# Values estimated by a neural network (not first-principles results)

MgNi3Be4Te8 (space group #81); ML-HSE; predicted band gap: 1.15 eV